# Approximate values from a learned model for known or invented materials (not first-principles results)

Formula & Space group & Case & Functional & Work function [eV] \\
\hline
Fe$_3$ScSi$_2$ & #59 & (100) surface & ML-r2SCAN & 4.21 \\
BiCaFe & #62 & (013) surface & ML-r2SCAN & 3.47 \\